Estimates, from a fitted model

# ML-estimated Debye characteristic temperature [K]; ML-estimated fusion temperature [K]; ML-estimated energy of formation [eV/atom]; ML-estimated bulk modulus [GPa]; ML-estimated shear modulus [GPa]
HoSiIr3 is 305 2236 -0.85 220 100
YbFe2B2 is 412 1681 -0.38 140 79
Ni23O6 is 376 1427 -0.33 180 66
MgGa3 is 270 594 -0.12 55 23
Tb2Al3Mo4C2.99N0.01 is 434 2049 -0.44 160 90
Li2CdSn is 247 896 -0.35 40 21
Zr4V15B6Ge5 is 567 2176 -0.65 190 120
MoPdP2 is 411 1544 -0.55 180 80